| Formula | Space group | System | Theory | Remark | Result |
|---|---|---|---|---|---|
| rhombohedral ZnPdF$_{6}$(01$\bar{1}$2) covered by L12 NbRh$_{3}$(111) | - | - | ML-r2SCAN+rVV10 | this method failed a lab check | work of separation 2.97 J/m² |
| Ti$_{3}$Sn$_{7}$O$_{20}$ | Cmmm | vanadium substituting for Ti | ML-hybrid DFT (HSE06) | further charges may be stable | transition level above valence band (+1/0) 1.32 eV |
| Cs$_{6}$MgTl$_{3}$Sn$_{2}$Sb$_{5}$ | Amm2 | - | ML-r2SCAN+rVV10 | - | electron effective mass 0.73 m_e |
| KV$_{3}$Mo$_{2}$O$_{14}$ | Cm | - | ML-r2SCANh | without LO-TO splitting | highest zone-center phonon 1076 cm-1 |